Estimates, from a fitted model

For each compound: ML-estimated band gap [electron-volts]; ML-estimated thermal conductivity [W/mK]; ML-estimated Debye temperature [K]
Nd3Si6N11 is 3.89, 6.7, 620
RbAg5(AsS4)2 is 1.99, 0.281, 190
PtP2Se6 is 1.22, 4.15, 170
Rb1.2K0.8TiO3 is 4.16, 1.55, 320
Ge0.98Al0.02Te is 0.69, 1.81, 220
Na1.94Rb0.06ZnGe2S6 is 3.01, 1.26, 250
SiC0.6Ge0.4 is 1.58, 51, 720
TaLiNa2Se4 is 2.49, 0.85, 150
In2Se0.3Te0.7O4 is 3.09, 1.74, 300
MnC5H3O5 is 3.41, 2.56, 330
FeI0.05Cl2.95 is 2.09, 1.76, 210
Ag3TaS3.28Se0.72 is 2.45, 0.65, 160
BeH2O0.5S1.5 is 4.81, 3.54, 360
OKMn2 is 1.43, 4.91, 310
Si0.25Ge0.75O2 is 5.74, 7.3, 430
NaCdP is 1.07, 2.43, 290
NaB2Se3Cl is 2.99, 1.68, 190
B2STe1.5Se0.5 is 1.87, 3.96, 200
Cu0.1Ag0.9I is 2.69, 0.238, 110
SrSnS2 is 1.95, 1.36, 240
orthorhombic SnTm2GeS6 (Fdd2, No. 43) is 1.96, 0.94, 250
Ti0.97Zr0.03SiO4 is 4.09, 5.7, 740
Ag2Si2Hg3S8 is 2.34, 0.418, 190
Na6ZnO4 is 3.40, 3.85, 440
Cu2Al4RbIO11 is 2.63, 3.10, 430
K1.8Cs0.2PtCl6 is 2.08, 0.84, 160
Nb0.01Ta1.99H15N6Cl7 is 3.67, 1.38, 240
Cs2GeBr0.3Cl5.7 is 3.67, 0.62, 140
P0.3V0.7SO5 is 2.48, 3.09, 450
tetragonal GaGdP2O8 (I41/amd, No. 141) is 6.97, 3.73, 490
Co0.6Ba1.4As2Se5 is 1.25, 0.67, 180
In0.01Ga0.98As0.99P0.02 is 1.42, 16.4, 340